A fitted model's guesses for materials that may not exist (not simulated directly):

InGaO3 (10-12) [P6_3/mmc] covered by Ga2AsP (001) [P-4m2] [zincblende (100)]; ML-r2SCAN+rVV10; interface dipole -0.81 eV
Cu3NbSe4 (100) [P-43m] covered by SrNb2O6 (011) [P2_1/c]; ML-r2SCAN+rVV10; interface dipole -0.15 eV
Si (100) [Fd-3m] covered by Cs2O (10-14) [R-3m]; ML-r2SCAN+rVV10; interface dipole -3.26 eV
Rb2PtCl6 (100) [Fm-3m] covered by SiO2 (01-11) [P3_221], fit 4; ML-r2SCAN+rVV10; interface dipole 2.07 eV
InP (110) [F-43m] covered by Mo5Si3 (101) [I4/mcm]; ML-r2SCAN+rVV10; interface dipole -0.11 eV
CdTe (100) [F-43m] covered by Te (10-10) [P3_121]; ML-r2SCAN+rVV10; interface dipole -0.34 eV
P63mc InN(11-20) on R-3m Th3N4(0001); ML-r2SCAN+rVV10; interface dipole 0.63 eV
Si2CN4 (100) [Aea2] covered by AlF3 (01-12) [R-3c]; ML-r2SCAN+rVV10; interface dipole 1.36 eV
TiO2 (100) [P4_2/mnm] covered by Pb2OClF (111) [Cmme]; ML-r2SCAN+rVV10; interface dipole -0.90 eV
Ag2BaGeS4 (001) [I-42m] covered by Au (100) [Fm-3m]; ML-r2SCAN+rVV10; interface dipole 0.52 eV
Zn2PtO4 (001) [Imma] [spinel (100)] covered by BeAl2O4 (100) [Pnma]; ML-r2SCAN+rVV10; interface dipole 0.00 eV
Fddd RuAl2(001) on P63/mmc BaAgP(11-20); ML-r2SCAN+rVV10; interface dipole 1.49 eV